Estimates, from a fitted model

# ML-estimated enthalpy of formation [eV/atom]; ML-estimated thermal conductivity [W/(m K)]
Na7CsS4: -1.28 2.06
Ba2Al3Ge2O8F5: -3.24 2.83
HfMgNi: -0.32 14.7
HfAl0.9Zn2.1 (space group Pm-3m, no. 221): -0.40 46.3
EuH2Si2O6: -2.67 2.51
EuMg: -0.15 19.0
Cs2SnH6: -0.17 1.25
Sb2Ge: -0.03 8.8
Sn(SO3)2: -1.43 3.17
Gd2Pb4O7: -2.11 1.73
Fe2(SeO4)3(H2O)9: -1.04 1.66
Y2FeBO6: -3.11 4.88
Ca2NCl: -1.81 4.79
W0.9Se0.1O3: -2.03 5.4
CsAsO2F2 (space group Pca21, no. 29): -2.15 1.08
InDyO3: -2.92 9.1
MgCuSeO5: -1.47 3.32
YFePd4: -0.57 21.0
Rb2Hg2PtCl8: -1.21 0.410
Sc5Ta3In6: -0.37 19.1
Ga2Sb: -0.08 29.3
MnH2: -0.12 13.4
B2Se3: -0.23 8.7
Cs2LiNdCl6: -2.49 0.63
LiBI4: -0.53 0.99
Li0.35Co0.5Mn0.5O2: -1.78 4.34
Ba3B2As2O11: -2.67 2.58
K4SiSe4: -1.29 0.82
Al0.934Ru0.1466Co0.0094Cu0.91: -0.31 30.8
BaRh2F8: -2.47 1.38
SrIn3: -0.40 21.7
ordered CsCdBr0.5Cl5.5: -1.15 0.491